| crystal | symmetry | case | functional | remark | result |
|---|---|---|---|---|---|
| Zr | P6/mmm | dilute Sb solute | ML-r2SCAN meta-GGA | - | ΔH_sol (elemental solute reference) -1.50 eV |
| crystalline Hf3WN4 in contact with Al2O3 | - | - | ML-r2SCAN meta-GGA | a learned potential made the glass | W_sep (unrelaxed) 1.05 J/m^2 |